Within ML-r2SCAN+rVV10, AuAl₂(111)/single-layer PtTe₂ is found to have a unrelaxed work of separation of 0.92 J/m².
monolayer SnSe2 on Pd(110) was studied in ML-r2SCAN+rVV10, where its unrelaxed work of separation equals 2.33 J/m².
Within ML-r2SCAN+rVV10, monolayer PtSe2 on Au(100) is found to have a unrelaxed work of separation of 0.90 J/m².
TaS₂/single-layer ZrNCl was studied in ML-r2SCAN+rVV10, where its unrelaxed work of separation equals 0.24 J/m².
AuAl₂(111)/single-layer GaTe was studied in ML-r2SCAN+rVV10, where its unrelaxed work of separation equals 0.44 J/m².
Ag(111)/single-layer Sb₂Te₃ was studied in ML-r2SCAN+rVV10, where its unrelaxed work of separation equals 0.83 J/m².
Within ML-r2SCAN+rVV10, HfN(100)/single-layer ZrNCl is found to have a unrelaxed work of separation of 1.50 J/m².
TaS₂/single-layer MoS₂ was studied in ML-r2SCAN+rVV10, where its unrelaxed work of separation equals 0.32 J/m².
Within ML-r2SCAN+rVV10, Pb(111)/single-layer GaTe is found to have a unrelaxed work of separation of 0.33 J/m².
NiSi₂(110)/single-layer WSe₂ was studied in ML-r2SCAN+rVV10, where its unrelaxed work of separation equals 0.37 J/m².
monolayer GeS on TiTe2 was studied in ML-r2SCAN+rVV10, where its unrelaxed work of separation equals 0.30 J/m².
Ti₂CCl₂/single-layer MoSe₂ was studied in ML-r2SCAN+rVV10, where its unrelaxed work of separation equals 0.29 J/m².
monolayer PtSe2 on VS2 was studied in ML-r2SCAN+rVV10, where its unrelaxed work of separation equals 0.31 J/m².
PdBi₂/single-layer HfS₂ was studied in ML-r2SCAN+rVV10, where its unrelaxed work of separation equals 0.41 J/m².
Within ML-r2SCAN+rVV10, TiC(100)/single-layer SnSe is found to have a unrelaxed work of separation of 0.75 J/m².
Within ML-r2SCAN+rVV10, Td-MoTe₂/single-layer SnS₂ is found to have a unrelaxed work of separation of 0.24 J/m².
Cu(110)/single-layer α-In₂Se₃ (tetrahedral In down) was studied in ML-r2SCAN+rVV10, where its unrelaxed work of separation equals 0.92 J/m².
Co(0001)/single-layer GaTe was studied in ML-r2SCAN+rVV10, where its unrelaxed work of separation equals 0.98 J/m².
Within ML-r2SCAN+rVV10, HfSiS/single-layer ZrNCl is found to have a unrelaxed work of separation of 0.24 J/m².
TaC(100)/single-layer PtSe₂ was studied in ML-r2SCAN+rVV10, where its unrelaxed work of separation equals 1.10 J/m².
monolayer α-In2Se3 (tetrahedral In down) on TiN(100) was studied in ML-r2SCAN+rVV10, where its unrelaxed work of separation equals 0.57 J/m².
Within ML-r2SCAN+rVV10, monolayer WSSe (Se side down) on Rh(110) is found to have a unrelaxed work of separation of 1.41 J/m².
monolayer PtS2 on Ti3C2Cl2 was studied in ML-r2SCAN+rVV10, where its unrelaxed work of separation equals 0.23 J/m².
Y(10-10)/single-layer HfSe₂ was studied in ML-r2SCAN+rVV10, where its unrelaxed work of separation equals 2.08 J/m².
Within ML-r2SCAN+rVV10, ZrTe₂/single-layer HfSe₂ is found to have a unrelaxed work of separation of 0.24 J/m².
Within ML-r2SCAN+rVV10, monolayer WSSe (Se side down) on Ru(10-10) is found to have a unrelaxed work of separation of 1.32 J/m².
Within ML-r2SCAN+rVV10, RhTe₂/single-layer ZrSe₂ is found to have a unrelaxed work of separation of 0.30 J/m².
Within ML-r2SCAN+rVV10, Pb(111)/single-layer α-In₂Se₃ (octahedral In down) is found to have a unrelaxed work of separation of 0.52 J/m².
1T-TaSe₂/single-layer WSi₂N₄ was studied in ML-r2SCAN+rVV10, where its unrelaxed work of separation equals 0.31 J/m².
TaSe₂/single-layer MoSe₂ was studied in ML-r2SCAN+rVV10, where its unrelaxed work of separation equals 0.32 J/m².
Within ML-r2SCAN+rVV10, monolayer GaSe on PtTe is found to have a unrelaxed work of separation of 0.28 J/m².
Sb(0001)/single-layer WSSe (Se side down) was studied in ML-r2SCAN+rVV10, where its unrelaxed work of separation equals 0.25 J/m².